ML estimates for materials that may not exist

ML-r2SCAN+rVV10 gives a V_O⁰ center in Si₂O₃Cl₂ (I2₁3, no. 199) (O-rich) a formation enthalpy of 5.1 eV.
ML-r²SCAN predicts that a neutral P vacancy in CaCo4P2 (P42/mnm) (P-rich) has a formation enthalpy of 3.4 eV.
ML-GGA-PBEsol predicts that a V_O⁰ center in RuSrO₃ (Pm3̄m, no. 221) (O-rich) has a formation enthalpy of 3.5 eV.
ML-r²SCAN gives a V_Be⁰ center in BeZnMgO₃ (P2₁, no. 4) (Be-rich) a formation enthalpy of 8.8 eV.
ML-r2SCAN+U predicts that a V_Fe⁰ center in Ti₂Fe₂Sr₃BaO₁₂ (P4/mmm, no. 123) (Fe-rich) has a formation enthalpy of 6.5 eV.
ML-r²SCAN gives a neutral Cs vacancy in Cs5Ge8As12Au10 (Cmc21) (Cs-rich) a formation enthalpy of 2.6 eV.
ML-r2SCAN+rVV10 gives a V_S⁰ center in USr₂LiS₅ (Cmc2₁, no. 36) (S-rich) a formation enthalpy of 2.4 eV.
ML-r²SCAN predicts that a neutral Mo vacancy in NbW2Mo (Immm) (Mo-rich) has a formation enthalpy of 3.8 eV.
ML-r²SCAN predicts that a V_Pd⁰ center in PdZr₃ (Pm3̄n, no. 223) (Pd-rich) has a formation enthalpy of 3.6 eV.
ML-r2SCAN+rVV10 predicts that a V_Te⁰ center in CdMgGeTe₄ (I4̄, no. 82) (Te-rich) has a formation enthalpy of 1.8 eV.
ML-r²SCAN gives a V_Cu⁰ center in CuCo₈Zr₃ (R3̄m, no. 166) (Cu-rich) a formation enthalpy of 1.6 eV.
ML-r²SCAN predicts that a v_O⁰ center in V₂NbO₆ (P1, no. 1) (O-rich) has a formation enthalpy of 4.6 eV.
ML-r²SCAN gives a V_O⁰ center in Co₃Ca₅Ge₄O₁₆ (P1̄, no. 2) (O-rich) a formation enthalpy of 3.7 eV.
ML-r²SCAN gives a V_Cl⁰ center in CsClF₆ (R3̄m, no. 166) (Cl-rich) a formation enthalpy of 4.0 eV.
ML-r²SCAN predicts that a V_Cu⁰ center in CuSr₂O₂Br (R3̄m, no. 166) (Cu-rich) has a formation enthalpy of 2.1 eV.
ML-r²SCAN gives a V_Nb⁰ center in Nb₄Sr₅O₁₅ (P3̄m1, no. 164) (Nb-rich) a formation enthalpy of 12.9 eV.
ML-r²SCAN predicts that a V_Ta⁰ center in Ta₂Pt₃La (P6/mmm, no. 191) (Ta-rich) has a formation enthalpy of 1.1 eV.
ML-r2SCAN+U predicts that a V_Th⁰ center in Sc₃ThRa₂O₉ (Cmmm, no. 65) (Th-rich) has a formation enthalpy of 15.1 eV.
ML-r2SCAN+U gives a V_Sn⁰ center in SnTe₂O₅ (Pbcn, no. 60) (Sn-rich) a formation enthalpy of 3.7 eV.
ML-r²SCAN gives a V_Hf⁰ center in Sn₂RhHf₅ (I4/mcm, no. 140) (Hf-rich) a formation enthalpy of 1.6 eV.
ML-r2SCAN+rVV10 predicts that a neutral Se vacancy in Ag2HgPbSe4 (Pmn21) (Se-rich) has a formation enthalpy of 0.9 eV.
ML-r²SCAN predicts that a V_Sr⁰ center in Sr₃KSe₂ (C2/m, no. 12) (Sr-rich) has a formation enthalpy of 1.3 eV.
ML-r²SCAN gives a V_Si⁰ center in Ir₃Si₂B₂ (Cmmm, no. 65) (Si-rich) a formation enthalpy of 0.1 eV.
ML-r2SCAN+rVV10 gives a neutral S vacancy in Zr7Ti2CuS12 (P3m1) (S-rich) a formation enthalpy of 4.1 eV.
ML-r²SCAN gives a V_Zn⁰ center in Zn₁₁Sr (I4₁/amd, no. 141) (Zn-rich) a formation enthalpy of 0.7 eV.
ML-r²SCAN predicts that a V_Se⁰ center in Hg₃TeSe₂ (Cc, no. 9) (Se-rich) has a formation enthalpy of 1.3 eV.
ML-r²SCAN predicts that a V_Cd⁰ center in Tl₂Mg₁₂Cd₄PAlSe₁₈ (P1, no. 1) (Cd-rich) has a formation enthalpy of 1.3 eV.
ML-r²SCAN predicts that a V_Pd⁰ center in Pd₃Sb₂ (Ibam, no. 72) (Pd-rich) has a formation enthalpy of 0.8 eV.
ML-r²SCAN gives a V_H⁰ center in C₂H₉AgN₂O₂ (P2₁/c, no. 14) (H-rich) a formation enthalpy of 1.7 eV.
ML-r2SCAN+rVV10 predicts that a V_La⁰ center in SnPtLa (F4̄3m, no. 216) (La-rich) has a formation enthalpy of 4.1 eV.
ML-r²SCAN predicts that a neutral Ca vacancy in CaCu2SnS4 (I-42m) (Ca-rich) has a formation enthalpy of 5.1 eV.
ML-r²SCAN gives a V_Ag⁰ center in Cd₂AgBS₄ (I4̄2m, no. 121) (Ag-rich) a formation enthalpy of 1.0 eV.